Estimates, from a fitted model

Table. ML-estimated highest zone-centre phonon frequency [cm⁻¹].
SrSbZn: 195
BaGe3IrO9: 921
Sr3In2Se7: 244
KV2O5: 1027
Ca4Hf3O10: 767
LiB13O2: 1169
MgSnRh2O6: 664
Rb3Ti2Cl9: 342